Surrogate-model predictions

Within ML-predicted r2SCAN+rVV10, Pm-3m Ba3SnO(110) on Fm-3m HfC(100) is found to have a work of separation of 0.7 J/m².
Within ML-predicted r2SCAN+rVV10, V3S(100) (I-42m) on Nb3B4(001) (Immm) is found to have a work of separation of 4.7 J/m².